Provenance: each value below was estimated by a machine-learned model emulating the named method, and none was calculated or measured. Some random noise has been added.

For the pair stabilization energy (energy saved by combining two neutral defects into a neutral complex) of In0.5Ga0.5As, with In and Ga in alternate (001) planes (the real alloy is mostly random) containing a vacancy on the In sublattice and substitutional Mn on the Ga site as nearest neighbours, ML-estimated HSE06 yields 0.3 eV.
Next is an extra Ni atom between lattice sites as a nearest neighbour of a single Ni atom replacing Cd in CdTe, where ML-estimated HSE06 puts the pair binding strength (energy by which the neutral pair lies below its separate neutral constituents) at 0.95 eV.
When a single Ru interstitial in the first coordination shell of an empty Sn lattice site in SnO (P4/nmm) is treated with ML-estimated HSE06, the association energy (energy released on pairing, with all species neutral) is about 1.7 eV.
The neutral binding energy (referenced to the two isolated neutral defects, positive if pairing is favoured) obtained with ML-estimated HSE06 for a pair of adjacent defects in BeO (P63mc) comprising Se occupying one O site and an interstitial H atom is -0.3 eV.
In ML-estimated HSE06, the neutral binding energy (referenced to the two isolated neutral defects, positive if pairing is favoured) associated with zinc-blende ZnTe containing the Ta_Zn substitutional defect and Sc on the Zn sublattice as nearest neighbours is about 0.91 eV.
We report the ML-estimated HSE06 pairing energy (isolated neutral defects minus neutral pair, positive if bound) for Cu at a site normally held by W adjacent to As on the Se sublattice in bulk 2H-WSe2 as 0.36 eV.
According to ML-estimated HSE06, the defect-pair binding energy (all species neutral, positive for attraction) for a single H interstitial directly beside interstitial Co in BeO (P63mc) equals 0.9 eV.
ML-estimated HSE06 | a complex of Sc occupying one Si site and the C_i defect at nearest-neighbour separation in Si3N4 | neutral complex binding energy | 2.1 eV
The value we adopt for the ML-estimated HSE06 neutral-pair binding energy (positive when the pair is more stable than its separate neutral parts) of the nearest-neighbour configuration of an extra Zn atom between lattice sites and the N_S substitutional defect in zinc-blende ZnS is 3.9 eV.
What does ML-estimated HSE06 give for the binding energy of the nearest-neighbour pair of Re occupying one Si site and Bi on the O sublattice in α-quartz SiO2 (remark: all defects neutral)? 2.80 eV.
The ML-estimated HSE06 result for the neutral binding energy (referenced to the two isolated neutral defects, positive if pairing is favoured) of the Cr_i defect trapped at the O monovacancy in θ-Al2O3 is about 3.4 eV.
In the ML-estimated HSE06 description of a complex of the In_Zr substitutional defect and the Sb_O substitutional defect at nearest-neighbour separation in Hf0.5Zr0.5O2 in hafnia's polar orthorhombic form, with Hf and Zr in alternate (001) planes, the binding energy (drop in energy from two distant neutral defects to one neutral pair) is 2.62 eV.
For the nearest-neighbour pair of Ru at an interstitial site and Fe at an interstitial site in bixbyite Y2O3, the binding energy (energy released when two neutral defects form a neutral pair) expected from ML-estimated HSE06 is 1.1 eV.
In the ML-estimated HSE06 description of an interstitial Au atom paired with the Mn_Zr substitutional defect at nearest-neighbour distance in monoclinic ZrO2, the neutral-pair binding energy is 1.87 eV.
Method: ML-estimated HSE06; property: association energy (energy released on pairing, with all species neutral); structure: the Pd-on-Zr substitution and the Zr vacancy on neighbouring sites in Hf0.5Zr0.5O2 in hafnia's polar orthorhombic form, with Hf and Zr in alternate (001) planes; value: 0.5 eV.
